Learned estimates of DFT results for possibly hypothetical materials (not first-principles results):

compound & symmetry & case & theory & remark & result \\
\hline
Li$_3$N(10-10) (P6/mmm) on top of SrTe(100) (Fm-3m) & - & - & ML-r²SCAN+rVV10 & this method failed a lab check & work of separation 0.50 J/m² \\
Ba2Au4ZnGa3 & P-4m2 & - & ML-r²SCAN & - & plasma frequency 4.25 eV \\
a-GaTeSe (atomic ratio Ga:Te:Se = 9:75:16) & - & - & ML-r²SCAN+rVV10 & a learned potential made the glass & Young's modulus 19.8 GPa \\
RbAuCl4 & C2/c & - & ML-r²SCAN and r²SCAN+rVV10 & - & static permittivity 4.96 \\
Rb$_2$K$_3$NpO$_6$ & C2/m, no. 12 & T = 300 K & ML-r²SCAN & - & isotopically pure lattice thermal conductivity 1.70 W/(m K) \\
a-ZrTiS (atomic ratio Zr:Ti:S = 55:13:32) & - & - & ML-r²SCAN+rVV10 & a learned potential made the glass & formation energy -1.02 eV/atom \\
interface of K$_{0.5}$Na$_{0.5}$TaO$_3$ with PbSn$_{0.25}$Ti$_{0.75}$O$_3$, pseudomorphic on SrTiO$_3$(001) & - & - & an ML model of a dielectric-dependent hybrid + SOC & this method failed a lab check & electron barrier from the first layer into the second -0.26 eV \\
Ge17Se2 & P42/mnm & - & ML-r²SCAN+rVV10 & - & shear modulus 42.5 GPa \\
Tl2SbInS4 & P-1 & - & ML-HSE06, on the structure from r²SCAN & - & electronic permittivity in HSE06 8.4 \\
CsCO2N6 & P21/c & - & ML-r²SCANh & without LO-TO splitting & top optical phonon 1833 cm⁻¹ \\
a-Si$_{18.5}$Ge$_{13.2}$Mg$_{6.1}$O$_{47.2}$N$_{14.9}$ & - & - & ML-r²SCAN+rVV10 & a learned potential made the glass & formation energy -2.06 eV/atom \\
ZnHfWO$_6$ & P-42$_1$m, no. 113 & - & ML-r²SCAN & without LO-TO splitting & top optical phonon 877 cm⁻¹ \\